Rough figures, taken from calculations and perturbed at random.

Approximate HSE06 predicts the E_mig for 3D diffusion for migration of the vanadium interstitial in garnet Y3Al5O12 (Ia-3d, no. 230, q=+2, unpaired electrons: 3) to be about 0.98 eV.
Note that the approximate HSE06 ΔE_seg (bulk Si → interface) for Sb in place of Ge or Si at the interface of Si0.75Ge0.25 on Si(001) (1.69×10¹⁴ per cm²) (remark: the alloy is an ordered stand-in) is -0.1 eV.
The approximate r²SCAN pair binding energy (C_N^{0} + Si_B^{+} ⇌ (C_N–Si_B)^{+}, positive means attraction) for B-site Si adjacent to N-site C in h-boron nitride is 0.18 eV.
Within approximate r2SCAN+rVV10 with HSE06 band edges, the VBO (AlGaAs2 − Si3N4) for AlGaAs2(112) [zincblende (110)] on a trigonal Si3N4(10-10) substrate comes to 3.07 eV.
The E_seg at the most stable site that approximate r²SCAN assigns to La solute in hcp Co at 500 K is -0.76 eV.
As for the interface of In0.5Ga0.5As on InP(001), the CBO (In0.5Ga0.5As − InP) with approximate HSE06 comes out at about -0.4 eV.
